Estimates, from a fitted model

Columns: ML-estimated thermal conductivity λ [W m⁻¹ K⁻¹]; ML-estimated formation enthalpy per atom [eV per atom]; ML-estimated thermal expansion coefficient [10⁻⁶/K]; ML-estimated Debye temperature [K]; ML-estimated average atomic volume [Å³]
Cu7Se4 is 2.8 -0.19 16.3 214 17.04
YFe0.06Cu2.94Te3 is 1.2 -0.65 14.0 215 23.2
KBi$_2$Br$_7$ is 0.36 -1.00 31.2 111 34.2
Mg$_6$Cd$_3$Sn$_3$P$_{10}$ is 1.7 -0.44 9.6 312 22.3
AlGaSe3 is 1.4 -0.99 9.8 249 24.8
TlAg$_9$Se$_5$ [R$\bar{3}$c] is 0.20 -0.15 21.8 145 21.7
VEu3Se8 is 1.1 -1.43 12.9 199 24.2
Na$_5$InTe$_2$O$_{10}$ is 2.3 -1.74 19.2 413 12.55
In2Te2S [R-3m] is 0.77 -0.49 12.2 170 30.7
Rb$_2$PbO$_2$ is 1.0 -1.35 23.8 163 24.8
EuMoO$_4$ is 3.9 -2.76 10.4 349 13.87
CsLiSnF6 is 1.6 -2.98 26.4 235 16.24
Gd3FeO6 is 3.6 -3.30 9.1 403 13.84
Mn$_3$Ge$_2$Te$_6$ is 1.6 -0.34 12.5 156 27.6
AlS$_2$Tl is 1.1 -1.02 12.0 200 24.1
Zn$_{0.81}$Hg$_{0.19}$Se is 1.8 -0.72 7.1 235 23.7
As$_6$Ba$_6$TiZn is 0.76 -1.20 14.8 208 31.5
BaAg$_2$SiSe$_4$ is 0.47 -0.90 14.6 178 25.8
ordered Zn$_{0.5}$Cd$_{0.5}$ is 100 -0.02 30.4 247 18.45
DySc$_{12}$ [I4/mmm] is 12 -0.13 10.5 317 25.5
GeSb$_2$O$_4$ is 2.3 -1.53 12.3 278 16.15
Sr$_4$Sn$_3$S$_{10}$ is 1.0 -1.44 13.7 275 24.2
CaSiNiO4 [Pnma] is 3.8 -2.74 10.6 616 11.39
ScP$_{0.837}$As$_{0.093}$ is 17 -1.68 10.3 497 19.07